Estimates for ideal, clean interfaces

compound  theory  remark  work of separation [J m-2]
K(110) on PtCoO2(11−20) (delafossite structure)  surrogate r2SCAN+rVV10  this method has passed no lab check, and failed one on pairs that react  1.28